Learned estimates of DFT results for materials that may not exist (not calculations).

With ML-r2SCAN+rVV10, we obtain for a neutral S-site vacancy (V_S) in orthorhombic Cs2MgS3 (space group Pbcm) (S-rich) a formation energy E_f of 0.89 eV.
Calculations on a neutral Si-site vacancy (V_Si) in orthorhombic Ag2BeSiS4 (space group Pmn21) (Si-rich) with ML-r2SCAN meta-GGA yield a formation energy E_f of 4.63 eV.
With ML-r2SCAN+rVV10, we obtain for a neutral S-site vacancy (V_S) in monoclinic Ta4Ge3S12 (space group P21/m) (S-rich) a formation energy E_f of 1.95 eV.
With ML-r2SCAN meta-GGA, we obtain for a neutral Mo-site vacancy (V_Mo) in rhombohedral HfMo6S8 (space group R-3) (Mo-rich) a formation energy E_f of 2.53 eV.
With ML-r2SCAN meta-GGA, we obtain for a neutral Bi-site vacancy (V_Bi) in cubic La6Sc23Bi (space group Fm-3m) (Bi-rich) a formation energy E_f of 3.73 eV.
Calculations on a neutral Ag vacancy in Ag8PuTe6 (space group R-3) (Ag-rich) with ML-r2SCAN+rVV10 yield a formation energy E_f of 0.44 eV.
Calculations on a neutral Ge-site vacancy (v_Ge) in tetragonal V5Ge (space group P42/mmc) (Ge-rich) with ML-r2SCAN meta-GGA yield a formation energy E_f of 3.88 eV.
With ML-r2SCAN meta-GGA, we obtain for a neutral B vacancy in CrCo2BC2 (space group Cmcm) (B-rich) a formation energy E_f of 1.57 eV.